Machine-learning estimates, not calculations

Y(0001)/C54-type TiSi2(010) interface by estimated r²SCAN+rVV10 (remark: this method has passed no lab check, and failed one on pairs that react) -> work of separation 3.02 J/m²
CuAu(101)/NbB(010) interface by estimated r²SCAN+rVV10 (remark: this method has passed no lab check, and failed one on pairs that react) -> work of separation 3.51 J/m²